Estimated by a model fitted to DFT

Cu3Au-type NbIr$_{3}$ (110)/ilmenite-type CaSnO$_{3}$ (01$\bar{1}$2); ML-estimated r²SCAN+rVV10 (remark: this method failed a lab check: work of separation); work of separation 2.45 J/m²
cubic ScPd$_{3}$ (100)/orthorhombic V$_{6}$Si$_{5}$ (010); ML-estimated r²SCAN+rVV10; work of separation 3.87 J/m²
inverse perovskite Ti$_{3}$InN (100)/orthorhombic Hf$_{3}$AlN (021); ML-estimated r²SCAN+rVV10; work of separation 3.74 J/m²
triclinic HfZrO$_{4}$ (001) [baddeleyite (001)]/trigonal CaSb$_{2}$O$_{6}$ (10$\bar{1}$2); ML-estimated r²SCAN+rVV10; work of separation 1.6 J/m²